Task: estimate the ML-r2SCAN meta-GGA result for Fe3 Ge2 Hf5 O20 in P-3.
Answer: formation enthalpy -2.62 eV atom⁻¹

Task: estimate the ML-r2SCAN+rVV10 result for Y(0001)/PbF<sub>2</sub>(111) (remark: this method failed a lab check).
Answer: interface separation energy 2.67 J/m2

Q: What does ML-r2SCAN meta-GGA give for Ge2 N4 V1 in P6<sub>3</sub>/mmc?
A: The rigidity modulus is 63 GPa.

Q: What does ML-HSE06 hybrid DFT give for Mg14 Mn1 O16 Zr1 in P1?
A: The estimated bandgap is 1.69 eV.

Task: estimate the ML-HSE06 + spin-orbit coupling result for the Hg<sub>x</sub>Zn<sub>1−x</sub>S (x = 0.5)/ZnSe heterojunction, coherently strained to (001)-oriented GaSb (remark: this method failed a lab check).
Answer: ΔE<sub>c</sub> (ZnSe relative to Hg<sub>0.5</sub>Zn<sub>0.5</sub>S) 0.81 eV

Task: estimate the ML-HSE06 hybrid DFT result for N on O's site in Li8PbO6 in R-3 (remark: further charges may be stable).
Answer: (0/1-) thermodynamic transition level above the valence band edge 2.35 eV

Q: What does ML-r2SCAN meta-GGA give for Cu3 Hf4 Pd1 Po4 Sn4 in Pm?
A: The plasma energy is 2.81 eV.

Task: estimate the ML-r2SCAN+rVV10 result for the TlSbTe<sub>2</sub>(0001) [R-3m]/V<sub>2</sub>O<sub>5</sub>(001) [P2<sub>1</sub>/m] interface (remark: this method failed a lab check).
Answer: work of separation per unit area 0.55 J/m2

Task: estimate the ML-r2SCAN+D3 result for amorphous Sb26As12Ga13Se33S16 (remark: a learned potential made the glass).
Answer: per-atom formation energy -0.27 eV atom⁻¹

Task: estimate the ML-r2SCAN on a learned potential's paths result for Ge vacancy hopping in ordered Ta<sub>2</sub>Ge<sub>0.5</sub>Si<sub>0.5</sub> in P4/mcc (path: the easiest).
Answer: activation barrier for hopping 1.78 eV

Q: What does ML-r2SCAN meta-GGA give for a (100)-oriented C<sub>7</sub>H<sub>13</sub>NO<sub>8</sub> surface in P2<sub>1</sub>?
A: The VBM depth below vacuum is 6.31 eV.

Task: estimate the ML-r2SCAN with hybrid band edges result for 4H-SiC with an a-La<sub>0.6</sub>Ta<sub>0.4</sub>O<sub>1.9</sub> overlayer (remark: a learned potential made the glass; this method failed a lab check).
Answer: conduction-edge offset (La<sub>0.6</sub>Ta<sub>0.4</sub>O<sub>1.9</sub> relative to 4H-SiC) 0.41 eV

Q: What does ML-r2SCAN+U and HSE06 give for Ba2 Co1 O4 in P2<sub>1</sub>/c?
A: The low-frequency dielectric constant is 17.2.

Task: estimate the ML-r2SCAN+rVV10 result for two-layer GaAs (remark: this method failed a lab check).
Answer: separation energy per unit area 0.336 J/m2

Task: estimate the ML-r2SCAN+rVV10 result for Cu(001)/VN(001) (remark: this method failed a lab check).
Answer: interface separation energy 1.88 J/m2

Task: estimate the ML-r2SCAN on a learned potential's paths result for Pb vacancy hopping in Hf1 O12 Pb4 Ti3 in I4mm (ion charge: 2, path: the easiest).
Answer: activation barrier for hopping 2.87 eV